Approximate values from a learned model for known or invented materials:

Task: estimate the ML-r2SCAN result for non-crystalline Mg₀.₅₅Al₀.₃Ta₀.₁₅Ox (remark: a learned potential made the glass).
Answer: predicted energy gap including band tails 3.94 eV